Machine-learning estimates, not calculations

estimated HSE06 hybrid DFT run on ferroelectric orthorhombic hafnium(IV) oxide, vanadium interstitial paired with a silicon-for-hafnium substitution (remark: shallow levels aren't counted) finished: (0/+) thermodynamic transition level above the valence band edge = 4.19 eV